Surrogate-model predictions

α-Al2O3, As_O–Hf_Al; ML-predicted HSE06 hybrid DFT; Eb ((As_O–Hf_Al)^2+ from As_O^+ + Hf_Al^+, isolated defects minus complex): 0.08 eV
AlN, migration of the Li_Al–V_Al pair, q=-5; ML-predicted r2SCAN meta-GGA; migration barrier: 2.2 eV
baddeleyite-type HfO2, Ag_Hf–H_i; ML-predicted HSE06 hybrid DFT; Eb (neutral defects, isolated defects minus complex): 5.42 eV
bixbyite Y2O3, migration of the Se_O–V_O pair, q=0; surrogate r2SCAN meta-GGA; migration barrier: 2.89 eV